Estimates for ideal, clean interfaces

Crystal  Method  Remark  Result
interface between Pb (111) and orthorhombic perovskite-structured LaInO₃ (010)  ML-r2SCAN+rVV10  this method failed a lab check: a work of adhesion's change between two substrates  interface separation energy 1.76 J m-2
Pd₄S (100) (P4̄2₁c) on LuS (100) (Fm3̄m)  ML-r2SCAN+rVV10  -  work of separation per unit area 3.14 J m-2
VB (010) (Cmcm) on BaSe (100) (Fm3̄m)  ML-r2SCAN+rVV10  this method failed a lab check: work of separation  work of separation per unit area 1.34 J m-2
Ru (0001) (P6₃/mmc) on Si (100) (Fd3̄m)  ML-r2SCAN+rVV10  this method failed a lab check: work of separation  work of separation per unit area 3.64 J m-2
NbSe₃ (001) (P2₁/m) on AgTaF₆ (001) (P4₂/mcm)  ML-r2SCAN+rVV10  this method failed a lab check: work of separation  work of separation per unit area 0.48 J m-2
Ga₂O₃ (011̄2) (R3̄c) on ZrO₂ (110) (Fm3̄m)  ML-r2SCAN+rVV10  -  work of separation per unit area 1.99 J m-2
ZrSi (001) (Cmcm) on MoTe₂ (001) (P2₁/m)  ML-r2SCAN+rVV10  -  work of separation per unit area 0.98 J m-2
YPtSb (100) (F4̄3m) on InBr (010) (Cmcm)  ML-r2SCAN+rVV10  -  work of separation per unit area 0.88 J m-2
HfN (100) (Fm3̄m) on Yb (111) (Fm3̄m)  ML-r2SCAN+rVV10  -  work of separation per unit area 1.69 J m-2
RuAl(110) on B-ended TiB2(0001) (aluminium diboride structure)  ML-r2SCAN+rVV10  this method has passed no lab check, and failed one on pairs that react  interface separation energy 4.98 J m-2
Ti₂AlC (0001) (P6₃/mmc) on Ti₂O (011̄1) (P3̄m1)  ML-r2SCAN+rVV10  -  work of separation per unit area 3.79 J m-2
Sr (0001) (P6₃/mmc) on ZrO₂ (100) (Pca2₁)  ML-r2SCAN+rVV10  this method failed a lab check: work of separation  work of separation per unit area 1.36 J m-2
PrB₆ (111) (Pm3̄m) on PbClF (001) (P4/nmm)  ML-r2SCAN+rVV10  this method failed a lab check: work of separation  work of separation per unit area 0.37 J m-2
TbHg (100) (Pm3̄m) on ZrS₂ (0001) (P3̄m1)  ML-r2SCAN+rVV10  this method failed a lab check: work of separation  work of separation per unit area 2.65 J m-2
Pm-3m SmRh(110) on P4/mmm MnPd(110)  ML-r2SCAN+rVV10  -  work of separation per unit area 2.91 J m-2
Au (111) (Fm3̄m) on Zn (0001) (P6₃/mmc)  ML-r2SCAN+rVV10  -  work of separation per unit area 1.89 J m-2
Y₂BiO₂ (001) (I4/mmm) on PtSn₂ (110) (Fm3̄m)  ML-r2SCAN+rVV10  -  work of separation per unit area 2.26 J m-2
YbHg (100) (Pm3̄m) on Bi₂Te₂S (0001) (R3̄m)  ML-r2SCAN+rVV10  this method failed a lab check: work of separation  work of separation per unit area 1.89 J m-2
W (100) (Im3̄m) on ScSi (111) (Cmcm)  ML-r2SCAN+rVV10  -  work of separation per unit area 4.13 J m-2
RhTe (101̄0) (P6₃/mmc) on Gd₃BiO₃ (100) (C2/m)  ML-r2SCAN+rVV10  this method failed a lab check: work of separation  work of separation per unit area 1.21 J m-2
P-3m1 NiTe2(0001) on Pm-3m TmAu(111)  ML-r2SCAN+rVV10  -  work of separation per unit area 1.96 J m-2
Pnnm CuSe2(010) on P42/mnm MoO2(001)  ML-r2SCAN+rVV10  -  work of separation per unit area 0.96 J m-2
Im-3m Mo(100) on P4/nmm LiOH(001)  ML-r2SCAN+rVV10  this method failed a lab check: work of separation  work of separation per unit area 1.01 J m-2
MoSi₂ (101) (I4/mmm) on Ni₃C (011̄2) (R3̄c)  ML-r2SCAN+rVV10  -  work of separation per unit area 4.28 J m-2